Source of all values: a machine-learned model estimating the named method's output, not calculations or measurements. Some random noise has been added.

In the case of a single Cl interstitial at the junction of Au and Si(111) (remark: an idealized interface), the dopant segregation energy (positive if the dopant prefers the semiconductor interior to every interface site) from ML-predicted r2SCAN is about -1.61 eV.
For an interstitial Ag atom at the interface of Ti3Cu4 (relaxed from COD 1525233) on Si(001) (remark: an idealized interface), the ML-predicted r2SCAN segregation energy (final minus initial energy as the dopant leaves the semiconductor interior for the best interface site) is about -1.9 eV.
The solute segregation energy (energy with the dopant at its preferred interface site less that with it in the semiconductor) for the Sc_i defect at the interface between Ta and Ge(110) (remark: an idealized interface), according to ML-predicted r2SCAN, is -3.0 eV.
Entry for the Sn-on-Si substitution where Au meets Si(111) (remark: an idealized interface): ML-predicted r2SCAN interfacial dopant segregation energy = -0.3 eV.
At the ML-predicted r2SCAN level, the segregation energy (negative when the best interface site is more stable than a site inside the semiconductor) for the W/Si(111) heterointerface hosting an interstitial vanadium atom (remark: an idealized interface) is -2.47 eV.
The entry for the amorphous Zr0.6Tm0.4O1.54N0.17/Si(001) interface with a single Na interstitial (remark: an idealized interface; a learned potential made the glass) records the ML-predicted r2SCAN segregation energy (negative when the best interface site is more stable than a site inside the semiconductor) as about -3.24 eV.
